Machine-learning estimates, not calculations

estimated hybrid DFT (HSE06) gives a B-on-Hf substitution complexed with a H interstitial defect in m-HfO2 a complex binding energy (> 0 is attractive) for B(Hf)⁻ + H(i)⁺ -> (B(Hf)–H(i))⁰ of 1.39 eV. ML-predicted hybrid DFT (HSE06) gives a Fe interstitial defect complexed with a N interstitial defect in 4H-SiC a complex binding energy (> 0 is attractive) for Fe(i)⁰ + N(i)⁻ -> (Fe(i)–N(i))⁻ of 1.12 eV.